Surrogate-model predictions

ML-estimated HSE06 hybrid DFT predicts that the (Mn_i–Li_Al) defect complex in alpha-Al2O3 in R-3c, rhombohedral (remark: shallow levels aren't counted) has a transition level above valence band (+3/+2) of 0.83 eV.
ML-HSE06 hybrid DFT predicts that the (Ti_C–S_C) defect complex in diamond (C) (remark: shallow levels aren't counted) has a transition level above valence band (+1/0) of 3.47 eV.
ML-predicted HSE06 hybrid DFT gives the (Cu_i–v_B) defect complex in c-BN (remark: shallow levels aren't counted) a transition level above valence band (+2/+1) of 0.12 eV.
ML-HSE06 hybrid DFT gives Fe on Zr's site next to Fe on Zr's site in HfZrO4 in Pc (an ordered alloy) (remark: shallow levels aren't counted) a transition level above valence band (-3/-4) of 3.57 eV.
ML-predicted HSE06 hybrid DFT predicts that the (Na_i–Ti_Hf) defect complex in polar orthorhombic HfO2 in Pca2_1, orthorhombic (remark: shallow levels aren't counted) has a transition level above valence band (-1/-3) of 6.05 eV.
surrogate HSE06 hybrid DFT gives the (C_i–Hf_Ga) defect complex in wurtzite GaN (remark: shallow levels aren't counted) a transition level above valence band (+2/+1) of 1.21 eV.
ML-HSE06 hybrid DFT gives the (Cr_i–Mg_Al) defect complex in wurtzite AlN (remark: shallow levels aren't counted) a transition level above valence band (+2/+1) of 0.85 eV.
ML-estimated HSE06 hybrid DFT predicts that the (K_Ga–Ga_Sb) defect complex in zinc-blende GaSb in F-43m, cubic (remark: shallow levels aren't counted) has a transition level above valence band (+1/0) of 0.01 eV.
estimated HSE06 hybrid DFT gives the (Si_O–Al_Zr) defect complex in baddeleyite (ZrO2) (remark: shallow levels aren't counted) a transition level above valence band (-2/-3) of 3.76 eV.
ML-estimated HSE06 hybrid DFT gives Mn on La's site next to Zn on La's site in hexagonal La2O3 in P-3m1 (remark: shallow levels aren't counted) a transition level above valence band (+2/+1) of 0.66 eV.
ML-HSE06 hybrid DFT gives the (v_Ga–v_Ga) defect complex in monoclinic InGaZnO4 in P2/m, monoclinic (an ordered alloy) (remark: shallow levels aren't counted) a transition level above valence band (0/-1) of 1.66 eV.
ML-predicted HSE06 hybrid DFT predicts that the (Mo_Ga–Mg_Ga) defect complex in beta-Ga2O3 (remark: shallow levels aren't counted) has a transition level above valence band (0/-1) of 3.6 eV.